Neural-network predictions for known or invented materials (not simulated directly)

- Au9 Ni1 Sc5 [I4mm, no. 107]: ML-r²SCAN resistivity ρ at 300 K 17.4 micro-ohm cm
- non-crystalline Zr0.53Si0.47OxNy (N/(N+O) = 0.5): ML-r2SCAN+rVV10 (remark: a learned potential made the glass) elastic modulus (E) 145 GPa
- Cs1 Li1 Mo6 Se9 Tm1 [P-4m2, no. 115]: ML-r²SCAN modulus of rigidity 21.5 GPa
- C2 Si3 [I41/amd, no. 141], interstitial silicon (Si_i) diffusion, path: the easiest: ML-r2SCAN on a learned potential's paths diffusion barrier 0.64 eV
- Y4Sn12Ge3P3 [P-42m]: ML-r²SCAN modulus of rigidity 29.7 GPa
- C4 Sb1 Ti11 Y3 [P4/mmm, no. 123], titanium vacancy hopping, path: the easiest: ML-r2SCAN on a learned potential's paths diffusion barrier 1.50 eV
- non-crystalline B2O3-SiO2-K2O (43.4 mol% B2O3 and 3.7 mol% K2O, balance SiO2): ML-r2SCAN with HSE06's shift (remark: a learned potential made the glass; this method failed a lab check) predicted Tauc bandgap E_g 7.93 eV
- V5W3O20 [P1]: ML-r2SCAN+U and HSE06 electronic part of the relative permittivity (ε_el) 4.85